Estimated by a model fitted to DFT

Compound  Functional  Remark  Result
RbTmS2(10-11) [R-3m] with a HfC(100) [Fm-3m] overlayer  estimated r2SCAN+rVV10  this method failed a lab check: work of separation  work per unit area to separate the interface into two free surfaces 0.53 J/m^2
LaSn3(110) [Pm-3m] with a V3Si(100) [Pm-3n] overlayer  estimated r2SCAN+rVV10  -  work per unit area to separate the interface into two free surfaces 2.74 J/m^2
YN(100) [Fm-3m] with a CdS(11-20) [P63mc] overlayer  estimated r2SCAN+rVV10  -  work per unit area to separate the interface into two free surfaces 0.71 J/m^2
TeO3(01-12) [R-3c] with a BaSiF6(10-10) [R-3m] overlayer  estimated r2SCAN+rVV10  -  work per unit area to separate the interface into two free surfaces 0.64 J/m^2
ZnGa2O4(110) [Fd-3m] with an InGaAs2(112) [P-4m2] [zincblende (110)] overlayer  estimated r2SCAN+rVV10  -  work per unit area to separate the interface into two free surfaces 1.17 J/m^2
YPt2(110) [Fd-3m] with a ZrS(001) [P4/nmm] overlayer  estimated r2SCAN+rVV10  -  work per unit area to separate the interface into two free surfaces 1.59 J/m^2
P41212 MgAs4(100) on Pnma CaTiO3(010)  estimated r2SCAN+rVV10  -  work per unit area to separate the interface into two free surfaces 0.67 J/m^2
NdOCl(001) [P4/nmm] with a Rh(111) [Fm-3m] overlayer  estimated r2SCAN+rVV10  this method failed a lab check: work of separation  work per unit area to separate the interface into two free surfaces 0.63 J/m^2
Zn(0001) [P63/mmc] with a W(111) [Im-3m] overlayer  estimated r2SCAN+rVV10  -  work per unit area to separate the interface into two free surfaces 3.38 J/m^2
PtSn2(110) [Fm-3m] with a LaSb(100) [Fm-3m] overlayer  estimated r2SCAN+rVV10  -  work per unit area to separate the interface into two free surfaces 1.16 J/m^2
ZnF2(110) [P42/mnm] with a HfO2(111) [Fm-3m] overlayer  estimated r2SCAN+rVV10  -  work per unit area to separate the interface into two free surfaces 1.09 J/m^2
Pnma TiSi(110) on C2/m Hf2Te(001)  estimated r2SCAN+rVV10  -  work per unit area to separate the interface into two free surfaces 1.45 J/m^2
Fd-3m CoCr2O4(110) on Fm-3m Mg2Sn(110)  estimated r2SCAN+rVV10  -  work per unit area to separate the interface into two free surfaces 1.74 J/m^2
MgTi2O5(001) [Cmcm] with a Ni3Se2(01-12) [R32] overlayer  estimated r2SCAN+rVV10  this method failed a lab check: work of separation  work per unit area to separate the interface into two free surfaces 0.33 J/m^2
BaSb2O6(11-20) [P-31m] with a Pd(100) [Fm-3m] overlayer  estimated r2SCAN+rVV10  this method failed a lab check: work of separation  work per unit area to separate the interface into two free surfaces 1.52 J/m^2
Ni(001) on LaInO3(010) (orthorhombic perovskite structure)  estimated r2SCAN+rVV10  this method failed a lab check: a work of adhesion's change between two substrates  reversible work per unit area to separate the interface into two free surfaces 2.49 J/m^2
Re(0001) coating on TaN(10−11) (ε-TaN type)  estimated r2SCAN+rVV10  this method has passed no lab check, and failed one on pairs that react  reversible work per unit area to separate the interface into two free surfaces 3.81 J/m^2
ZnS(10-10) [P63mc] [4H polytype] with a SrHg(100) [Pm-3m] overlayer  estimated r2SCAN+rVV10  this method failed a lab check: work of separation  work per unit area to separate the interface into two free surfaces 1.46 J/m^2
PdCu3(100) [Pm-3m] with a Gd2BiO2(101) [I4/mmm] overlayer  estimated r2SCAN+rVV10  -  work per unit area to separate the interface into two free surfaces 1.66 J/m^2
BaS(100) [Fm-3m] with a Co2FeAl(100) [Fm-3m] overlayer  estimated r2SCAN+rVV10  this method failed a lab check: work of separation  work per unit area to separate the interface into two free surfaces 1.23 J/m^2
Fm-3m CaF2(110) on Cmc21 Zn2PN3(100)  estimated r2SCAN+rVV10  -  work per unit area to separate the interface into two free surfaces 0.84 J/m^2
Pnma ZrPtGe(101) on Fm-3m Ag(111)  estimated r2SCAN+rVV10  -  work per unit area to separate the interface into two free surfaces 2.29 J/m^2
C2/m TaAs2(20-1) on P21/c La2Si2O7(001)  estimated r2SCAN+rVV10  this method failed a lab check: work of separation  work per unit area to separate the interface into two free surfaces 0.73 J/m^2
BN(110) [F-43m] with a Nb2Se3(10-1) [P21/m] overlayer  estimated r2SCAN+rVV10  this method failed a lab check: work of separation  work per unit area to separate the interface into two free surfaces 0.34 J/m^2